Values estimated by a neural network for possibly hypothetical materials (not first-principles results).

Formula & Method & Interface energy [J/m²] \\
\hline
Pt$_{7}$Cu/InP(001) & ML-r2SCAN & -0.52 \\